Approximate values: calculated results with some random noise added.

Approximate r2SCAN+rVV10 with HSE06 band edges electron barrier from ScAl3N4 into SnO2 for a film of P42/mnm SnO2(101) on Cm ScAl3N4(010) [wurtzite (11-20)]: -3.0 eV.
In this work, the complex binding energy (positive if bound) for In_{Sn}^- + In_{Sn}^- → (In_{Sn}-In_{Sn})^2- for a complex of Sn-site In and Sn-site In (In_{Sn}–In_{Sn}) in rutile tin dioxide at the approximate r²SCAN level is -0.31 eV.
In approximate HSE06, the energy of segregation from the silicon interior to the interface associated with Be in place of Ge or Si at the interface of Ge on Si(111) (1.95×10¹⁴ per cm²) is -1.3 eV.
With exchange and correlation described by approximate HSE06, the E(solute at interface) − E(solute in bulk Al0.25Ga0.75N) for Sb in place of N at the interface of Al0.25Ga0.75N on GaN(0001) (2.85×10¹⁴ per cm²) is -0.4 eV.
With the approximate r²SCAN functional, the complex binding energy (positive if bound) for N_{Se}^- + V_{Zn}^- → (N_{Se}-V_{Zn})^2- for a complex of a Zn vacancy and Se-site N (V_{Zn}–N_{Se}) in zinc-blende ZnSe (F-43m, No. 216) (remark: N_Se–v_Zn can rearrange into a lower defect) works out to -0.07 eV.
The short answer is that the approximate PBE0 complex binding energy (positive if bound) for Y_{Al}^0 + Zr_{Al}^- → (Y_{Al}-Zr_{Al})^- for a complex of Al-site Zr and Al-site Y (Zr_{Al}–Y_{Al}) in α-alumina is about 0.70 eV.
Our approximate HSE06 with spin–orbit coupling estimate of the ΔSBH for electrons for Ga for Si in plane 4 (site 2, with 2 Ge and 2 Si as neighbours) at a contact of amorphous Ti0.62(Si,Ge)0.38 on Si0.5Ge0.5, sample 1 is about 0.55 eV.
As for V_{Ti}-mediated Al_{Ti} diffusion in anatase titanium dioxide (I41/amd, No. 141, charge state -5) (remark: The guest and the vacancy have formal charges of one sign, so they may repel, and be kept together only by the definition), the barrier to migration along the (1 0 -1) plane with approximate r²SCAN comes out at 1.8 eV.
In approximate r²SCAN, the E_mig for 3D diffusion associated with B hopping between interstitial positions in rock-salt tantalum carbide (Fm-3m, No. 225) is 0.85 eV.
As for F-43m BAs(110) contacted by Fm-3m Co2MnSn(110) (remark: this method failed a lab check: a barrier's change between two metals on one substrate), the Φ_Bn with approximate r2SCAN+rVV10 with HSE06 band edges comes out at 1.2 eV.
Based on approximate HSE06, the energy of the highest saddle point for an impurity jump for V_{Al}-mediated Ca_{Al} diffusion in θ-alumina (C2/m, No. 12, charge state -4) (remark: r2SCAN's barrier changed by +0.33 eV from the smaller supercell to the larger, so it may not be converged in the cell's size) is estimated at about 2.43 eV.
The (+/−) thermodynamic transition level above the valence band edge obtained with approximate HSE06 for a complex of Hf-site Y and Si-site Al (Y_{Hf}–Al_{Si}) in zircon-type hafnium silicate (remark: the host may rearrange around Al_Si–Y_Hf(+1)) is about 1.1 eV.
In this work, the complex binding energy (positive if bound) for neutral defects for a complex of interstitial H and La-site Sr (H_{i}–Sr_{La}) in rhombohedral lanthanum aluminate at the approximate HSE06 level is 4.9 eV.
For a complex of interstitial C and a substitutional Sn dopant (C_{i}–Sn_{Si}) in diamond cubic silicon, the (+/0) thermodynamic transition level below the conduction band edge expected from approximate HSE06 is about 1.5 eV.
Entry for the Rh host with Au solute at T = 600 K: approximate r²SCAN Gibbs energy of GB segregation = about -0.47 eV.
The entry for P replacing N at the interface between AlN and the GaN(0001) substrate (impurity sheet density 0.71×10¹⁴ cm⁻²) records the approximate r²SCAN E(solute at interface) − E(solute in bulk GaN) as 0.04 eV.
Within the approximate r2SCAN+rVV10 with HSE06 band edges approximation, the electron barrier from PtSeTe into GaSe for GaSe on PtSeTe takes the value about 0.2 eV.
